Output of a DFT surrogate for real and hypothetical materials (not calculations).

- CaAl2Si2O8 (CAS2) in P-1, Fe_Si: ML-r²SCAN with HSE06 band edges (remark: further charges may be stable) trap level E_t − E_v (1-/0) 2.54 eV
- CsTlBr4 (cesium tetrabromothallate(III)) in Pnma, (100) face: ML-r²SCAN+rVV10 surface energy σ 0.17 J m⁻²
- SiGe (Ge fraction 0.78125)/AlGaSb (Al fraction 0.8125) interface grown on MgS(001): ML-HSE06 with spin–orbit coupling (remark: this method failed a lab check) valence-band offset (Si0.21875Ge0.78125 minus Al0.8125Ga0.1875Sb) -0.26 eV
- Hf2Al intermetallic in I4/mcm: ML-PBEsol with spin–orbit coupling intrinsic resistivity at 300 K 54 μΩ·cm
- a-La-Hf-W-Ti-O (cation ratio La:Hf:W:Ti = 38:25:21:16): ML-r²SCAN+rVV10 (remark: a learned potential made the glass) formation energy per atom -3.34 eV per atom
- ZrPd4Au3 in I4/mmm, (100) surface: ML-BEEF-vdW, on RPBE's structures ΔE_ads of O* (DFT, BEEF-vdW) -0.09 eV
- Ca7Cu3AgSn8Au in P4/m: ML-r²SCAN formation enthalpy -0.56 eV per atom
- AgSr2InBr6 in R3: ML-r²SCAN+rVV10 effective mass of holes 2.38 mₑ